Within ML-DFT (r2SCAN), amorphous Si83Ti17 oxynitride with 18% N (remark: a learned potential made the glass) is found to have a formation energy per atom (ΔE_f) of -2.54 eV/atom. Within ML-DFT (r2SCAN), amorphous 61.1SiO2·25.7Al2O3·13.2Y2O3 (remark: a learned potential made the glass) is found to have a formation energy per atom (ΔE_f) of -3.16 eV/atom. Within ML-r2SCAN+D3, amorphous Sb9Se11Te80 (remark: a learned potential made the glass) is found to have a formation energy per atom (ΔE_f) of 0.08 eV/atom. Within ML-r2SCAN+D3, amorphous Sb17Ge6Si4Se73 (remark: a learned potential made the glass) is found to have a formation energy per atom (ΔE_f) of -0.12 eV/atom. Within ML-r2SCAN+D3, a-Si18Sb31S51 (remark: a learned potential made the glass) is found to have a formation energy per atom (ΔE_f) of -0.39 eV/atom. Within ML-r2SCAN+D3, a-Si35Sb17Te19Se29 (remark: a learned potential made the glass) is found to have a formation energy per atom (ΔE_f) of -0.10 eV/atom. Within ML-r2SCAN+D3, a-Ge36Si26Te12Se26 (remark: a learned potential made the glass) is found to have a formation energy per atom (ΔE_f) of -0.04 eV/atom. Within ML-r2SCAN+D3, a-Si29Sb30Se24S17 (remark: a learned potential made the glass) is found to have a formation energy per atom (ΔE_f) of -0.17 eV/atom. a-Ge28Si15Te34Se23 was studied in ML-r2SCAN+D3 (remark: a learned potential made the glass), where its formation energy per atom (ΔE_f) equals -0.06 eV/atom. Within ML-DFT (r2SCAN), a-Ta0.53Si0.37Y0.1O1.108N0.738 (remark: a learned potential made the glass) is found to have a formation energy per atom (ΔE_f) of -2.17 eV/atom. Within ML-DFT (r2SCAN), amorphous Si51Al37Ti12 oxynitride with 21% N (remark: a learned potential made the glass) is found to have a formation energy per atom (ΔE_f) of -2.56 eV/atom. Within ML-DFT (r2SCAN), amorphous Si61Sc30Al5Ta4 oxide (remark: a learned potential made the glass) is found to have a formation energy per atom (ΔE_f) of -3.13 eV/atom.